Approximate values from a learned model for known or invented materials

ML-r2SCAN run on film of crystalline Re₃Ti on a-Al₂O₃, interfacial oxygen 2 nm⁻² (remark: a learned potential made the glass; this method failed a lab check) finished: metal gate effective work function = 4.42 eV